Rough figures, taken from calculations and perturbed at random

compound & symmetry & case & theory & remark & result \\
\hline
TiO2 & - & S_O–V_O pair in charge state +2, rutile & approximate r2SCAN & - & rate-limiting migration barrier (within the (0 0 1) plane) 1.5 eV \\
ZnSe & F-43m & P migration by the interstitial mechanism, zinc-blende, charge +1 & approximate r2SCAN & - & activation energy for migration (in all three dimensions) 0.98 eV \\
SiGe & - & B atom at an interstitial site carrying total charge +1, ordered zinc-blende & approximate r2SCAN & - & diffusion barrier (in all three dimensions) 0.65 eV \\
hexagonal La2O3 & - & Zn on the La site paired with a La vacancy [-4] & approximate r2SCAN & The guest and the vacancy have formal charges of one sign, so they may repel, and be kept together only by the definition & diffusion barrier (within the (0 0 1) plane) 1.17 eV \\
tetragonal SnO & - & vanadium hopping between interstitial positions, doubly positive, unpaired electrons: 3 & approximate r²SCAN & - & migration barrier (within the (0 0 1) plane) 1.91 eV \\
rhombohedral LiTaO3 & - & mobile interstitial F [-1] & approximate r2SCAN & - & migration barrier (in all three dimensions) 0.15 eV \\
bixbyite Sc2O3 & - & mobile interstitial In, q = +1 & approximate r2SCAN & - & kinetic barrier to long-range diffusion (in all three dimensions) 1.44 eV \\
bulk hexagonal BN & - & S_N + V_N complex with charge +2 & approximate HSE06 & The guest and the vacancy have formal charges of one sign, so they may repel, and be kept together only by the definition; At the highest saddle the closed shell isn't the lowest electronic state & migration barrier (in all three dimensions) 5.67 eV \\
AlN & - & interstitial La, q = +3, wurtzite & approximate HSE06 & In r2SCAN a form with the displaced host atom further from the guest, or the host further rearranged, lies up to 1.0 eV below the lowest compact form & hopping barrier for long-range diffusion (within the (0 0 1) plane) 1.65 eV \\
orthorhombic YF3 & - & Br interstitial, q = +1 & approximate HSE06 & - & diffusion barrier (along [0 1 0]) 0.78 eV \\
C & Fd-3m & 0 state of diffusing Ge interstitials, diamond-cubic, unpaired electrons: 2 & approximate HSE06 & If the spin changes on the way, to 0 unpaired electrons, the barrier in r2SCAN could be as low as 7.22 eV, or lower if opposite spins part; If the spin changes on the way, to 0 unpaired electrons, the barrier in HSE06 could be as low as 7.20 eV, or lower if opposite spins part & migration energy (in all three dimensions) 8.14 eV \\
HfSiO4 & - & Ni_i in charge state +2, zircon-type, unpaired electrons: 2 & approximate r2SCAN & - & long-range migration barrier (along [0 0 1]) 1.09 eV \\
WSe2 & P63/mmc & migration of interstitial Co, bulk 2H, charge 0, unpaired electrons: 1 & approximate r2SCAN & At the lowest form or the saddle a carrier is only weakly bound, and spreads over much of the supercell & hopping barrier for long-range diffusion (within the (0 0 1) plane) 0.9 eV \\
TaC & - & Ta-site Au with an adjacent Ta vacancy, rock-salt & approximate r2SCAN & - & rate-limiting migration barrier (in all three dimensions) 4.02 eV \\
CdTe & F-43m & interstitially diffusing Co with charge +1, zinc-blende, unpaired electrons: 2 & approximate r2SCAN & The search reached its limit of time before it had tried every likely hop, so a lower path is likelier than usual & long-range migration barrier (in all three dimensions) 0.25 eV \\
Cu2O & Pn-3m & 0 state of Ag interstitial, cuprite, unpaired electrons: 1 & approximate r2SCAN & The search reached its limit of time before it had tried every likely hop, so a lower path is likelier than usual; The lowest form's or the saddle's largest moves, in the smaller cell and then in HSE06, add up to over 0.8 Å, so HSE06's value is less sure & diffusion barrier (in all three dimensions) 0.99 eV \\
Si & Fd-3m & migration of interstitial Zn, diamond-cubic, charge 0 & approximate HSE06 & - & migration barrier (in all three dimensions) 1.19 eV \\
SrTiO3 & I4/mcm & interstitial Br atom carrying total charge -1, tetragonal & approximate r2SCAN & r2SCAN's barrier changed by +0.34 eV from the smaller supercell to the larger, so it may not be converged in the cell's size & long-range migration barrier (in all three dimensions) 1.77 eV \\
Pt & Fm-3m & Pt-site Ru with an adjacent Pt vacancy, fcc & approximate r2SCAN & The final single points moved r2SCAN's barrier by -0.27 eV, so it depends on the k-points, or on which electronic state a run finds & migration barrier (in all three dimensions) 2.33 eV \\